{"compound": "ZnO (zinc monoxide)", "space_group": "No. 186", "system": "Ag replacing Zn (Ag_{Zn})", "method": "an ML model of the study of a defect (r2SCAN, against HSE06's band edges)", "remark": "further charges may be stable", "ΔHf of the defect at EF = E_VBM + Eg/2 in its most favorable growth limit [eV]": 2.2}
{"compound": "La3Ga5O12", "space_group": "Ia-3d", "system": "Si on Ga's site", "method": "an ML model of the study of a defect (r2SCAN, against HSE06's band edges)", "remark": "further charges may be stable", "ΔHf of the defect at EF = E_VBM + Eg/2 in its most favorable growth limit [eV]": -1.1}
{"compound": "Al4Sb2Te2Se", "space_group": "No. 36", "system": "Si replacing Al (Si_{Al})", "method": "an ML model of the study of a defect (r2SCAN+rVV10, against HSE06's band edges)", "remark": "further charges may be stable", "ΔHf of the defect at EF = E_VBM + Eg/2 in its most favorable growth limit [eV]": 1.2}
{"compound": "Cs2Li2HfS4", "space_group": "No. 132", "system": "vacancy on the S sublattice (V_{S}), in the growth environment that most promotes this defect", "method": "ML-r2SCAN+rVV10 with HSE06 band edges", "remark": "further charges may be stable", "defect formation energy at mid-gap [eV]": 1.3}
{"compound": "CaY3As3Os2O18", "space_group": "I41/a", "system": "Ir on As's site", "method": "an ML model of the study of a defect (r2SCAN, against HSE06's band edges)", "remark": "further charges may be stable", "ΔHf of the defect at EF = E_VBM + Eg/2 in its most favorable growth limit [eV]": 1.2}
{"compound": "In4Te3 (tetraindium tritelluride)", "space_group": "No. 58", "system": "P replacing Te (P_{Te})", "method": "an ML model of the study of a defect (r2SCAN, against HSE06's band edges)", "remark": "further charges may be stable", "ΔHf of the defect at EF = E_VBM + Eg/2 in its most favorable growth limit [eV]": 0.4}
{"compound": "Sr3Sc4O9", "space_group": "No. 166", "system": "Sc-on-Sr antisite defect (Sc_{Sr}), in the growth environment that most promotes this defect", "method": "ML-r2SCAN with HSE06 band edges", "remark": "further charges may be stable", "defect formation energy at mid-gap [eV]": -0.4}
{"compound": "AgZnGaTe3", "space_group": "No. 8", "system": "Li replacing Zn (Li_{Zn}), in the growth environment that most promotes this defect", "method": "ML-r2SCAN+rVV10 with HSE06 band edges", "remark": "further charges may be stable", "defect formation energy at mid-gap [eV]": -0.1}